compound  symmetry  system  method  remark  result
orthorhombic As3LiNi2  #65  -  ML-r²SCAN+rVV10  -  predicted band gap 0.00 eV
ZnO(0001)/PdCu3 interface  -  -  ML-r²SCAN with HSE06 band edges  this method failed a lab check  electron barrier 0.45 eV
Ge(111)/LaSi2 interface  -  -  ML-r2SCAN  -  interface energy -0.14 J/m²
monoclinic Al7BN8  #8  -  ML-HSE06  -  electronic permittivity 4.27
Na3Y2PC4O15  P1  -  ML-r2SCAN  -  static dielectric constant 7.5
tetragonal HfMn2O4  #119  -  ML-r²SCAN+U  -  hole mass 3.3 m_e
Ba2CaSn2Te3O6  P1  -  ML-HSE06  -  predicted band gap 0.59 eV
YGa6 on Si(111), with segregated Ge  -  -  ML-r²SCAN with HSE06 band edges  this method failed a lab check  electron barrier 0.36 eV
trigonal BaMg2Sb2(10-11)/CaFe2O4-type SrIn2O4(001) interface  -  -  ML-r²SCAN+rVV10 with HSE06 band edges  -  valence offset (film less substrate) 3.11 eV
amorphous B49Bi48Ta3 oxide  -  -  ML-r²SCAN+rVV10  a learned potential made the glass  Young's modulus 49.0 GPa
monoclinic Ca2Co3Ta9  #15  -  ML-r2SCAN  -  plasma frequency 2.14 eV
cubic Hg2NBr (bromide of Millon's base)  #215  (221) surface  ML-r²SCAN+D4  -  ionization potential 5.94 eV